{"formula": "RbCsLiH3", "sg": "P21/m, no. 11", "xc": "ML-r²SCAN shifted to the HSE06 gap", "direct absorption at 589 nm [per μm]": 0.0}
{"formula": "CaAgSCl", "sg": "P4/nmm, no. 129", "xc": "ML-r²SCAN shifted to the HSE06 gap", "direct absorption at 589 nm [per μm]": 0.0}
{"formula": "EuB4O7", "sg": "Pmn21, no. 31", "xc": "ML-r²SCAN shifted to the HSE06 gap", "direct absorption at 589 nm [per μm]": 0.0}
{"formula": "KZnCl3", "sg": "C2/m, no. 12", "xc": "ML-r²SCAN+rVV10 shifted to the HSE06 gap", "direct absorption at 589 nm [per μm]": 0.0}
{"formula": "C12H8ZnTa2O4", "sg": "C2/c", "xc": "ML-r²SCAN+rVV10 shifted to the HSE06 gap", "direct absorption at 589 nm [per μm]": 0.0}
{"formula": "Ca11(CN2)2N6", "sg": "P42/mnm, no. 136", "xc": "ML-r²SCAN shifted to the HSE06 gap", "direct absorption at 589 nm [per μm]": 0.3}
{"formula": "Ba2Au2ThSe5", "sg": "Cmcm", "xc": "ML-r²SCAN shifted to the HSE06 gap", "direct absorption at 589 nm [per μm]": 1.7}
{"formula": "Cs2K3AuSb2", "sg": "R-3m", "xc": "ML-r²SCAN+rVV10 shifted to the HSE06 gap", "direct absorption at 589 nm [per μm]": 2.0}
{"formula": "FrRbAu2Cl4", "sg": "I222, no. 23", "xc": "ML-r²SCAN+rVV10 shifted to the HSE06 gap", "direct absorption at 589 nm [per μm]": 0.0}
{"formula": "Sc6O7F5", "sg": "Pm, no. 6", "xc": "ML-r²SCAN+U shifted to the HSE06 gap", "direct absorption at 589 nm [per μm]": 0.1}
{"formula": "Li3VO2S2", "sg": "Pbca, no. 61", "xc": "ML-r²SCAN shifted to the HSE06 gap", "direct absorption at 589 nm [per μm]": 0.0}
{"formula": "CeBi2RuO6", "sg": "R3, no. 146", "xc": "ML-r²SCAN shifted to the HSE06 gap", "direct absorption at 589 nm [per μm]": 6.7}
{"formula": "Pb28H24SiN4O10", "sg": "P-1", "xc": "ML-r²SCAN+rVV10 shifted to the HSE06 gap", "direct absorption at 589 nm [per μm]": 0.3}
{"formula": "Al18Zn3Si2Os12Se", "sg": "Pmm2, no. 25", "xc": "ML-r²SCAN shifted to the HSE06 gap", "direct absorption at 589 nm [per μm]": 12.1}
{"formula": "KLu2B27H32", "sg": "C2/c, no. 15", "xc": "ML-r²SCAN shifted to the HSE06 gap", "direct absorption at 589 nm [per μm]": 0.0}
{"formula": "C20H20CoF6O10", "sg": "P-1, no. 2", "xc": "ML-r²SCAN+rVV10 shifted to the HSE06 gap", "direct absorption at 589 nm [per μm]": 0.0}
{"formula": "Li3Ca3Ga3BAs3S4", "sg": "R-3m", "xc": "ML-r²SCAN shifted to the HSE06 gap", "direct absorption at 589 nm [per μm]": 0.4}
{"formula": "YInTeSe", "sg": "P-3, no. 147", "xc": "ML-r²SCAN shifted to the HSE06 gap", "direct absorption at 589 nm [per μm]": 1.9}
{"formula": "Cs2MnSnTe4", "sg": "I-42m, no. 121", "xc": "ML-r²SCAN+rVV10 shifted to the HSE06 gap", "direct absorption at 589 nm [per μm]": 1.6}
{"formula": "K2Ca4WSi4O16", "sg": "P-1, no. 2", "xc": "ML-r²SCAN shifted to the HSE06 gap", "direct absorption at 589 nm [per μm]": 0.0}
{"formula": "ordered Cs0.5Rb0.5SrPS4", "sg": "Cc, no. 9", "xc": "ML-r²SCAN+rVV10 shifted to the HSE06 gap", "direct absorption at 589 nm [per μm]": 0.0}
{"formula": "La2Te5O13", "sg": "P-1, no. 2", "xc": "ML-r²SCAN+rVV10 shifted to the HSE06 gap", "direct absorption at 589 nm [per μm]": 0.0}
{"formula": "KCaCoH6", "sg": "Pnnm, no. 58", "xc": "ML-r²SCAN shifted to the HSE06 gap", "direct absorption at 589 nm [per μm]": 0.0}
{"formula": "TlAgSn6TeO14", "sg": "C2, no. 5", "xc": "ML-r²SCAN shifted to the HSE06 gap", "direct absorption at 589 nm [per μm]": 0.3}
{"formula": "Cs3VS3", "sg": "C2/m", "xc": "ML-r²SCAN+rVV10 shifted to the HSE06 gap", "direct absorption at 589 nm [per μm]": 0.0}
{"formula": "TeI3F", "sg": "Pmn21, no. 31", "xc": "ML-r²SCAN+rVV10 shifted to the HSE06 gap", "direct absorption at 589 nm [per μm]": 1.0}
{"formula": "Y2MnTeO6", "sg": "P-31c, no. 163", "xc": "ML-r²SCAN+U+rVV10 shifted to the HSE06 gap", "direct absorption at 589 nm [per μm]": 0.0}
{"formula": "YP4", "sg": "P21/c, no. 14", "xc": "ML-r²SCAN shifted to the HSE06 gap", "direct absorption at 589 nm [per μm]": 9.8}
{"formula": "Cs2TcI5Cl", "sg": "I4mm, no. 107", "xc": "ML-r²SCAN+rVV10 shifted to the HSE06 gap", "direct absorption at 589 nm [per μm]": 1.0}
{"formula": "C13H14Br2Ti", "sg": "C2/c, no. 15", "xc": "ML-r²SCAN+rVV10 shifted to the HSE06 gap", "direct absorption at 589 nm [per μm]": 0.0}
{"formula": "Tl2MnCl4", "sg": "I4/mmm, no. 139", "xc": "ML-r²SCAN shifted to the HSE06 gap + SOC", "direct absorption at 589 nm [per μm]": 0.0}
{"formula": "BaMg3SiRu2F8", "sg": "P1", "xc": "ML-r²SCAN shifted to the HSE06 gap", "direct absorption at 589 nm [per μm]": 2.1}